Learned estimates of DFT results for known or invented materials.

| Formula | Space group | Functional | Remark | Result |
|---|---|---|---|---|
| Co2Cu3Hf3PtSn6 | P4/nmm | ML-r²SCAN | - | E_f -0.23 eV atom⁻¹ |
| Si0.75Ge0.25/Si0.15625Ge0.84375 on Si(001) | - | ML-HSE06 + SOC | this method failed a lab check | CBO (Si0.15625Ge0.84375 relative to Si0.75Ge0.25) 0.24 eV |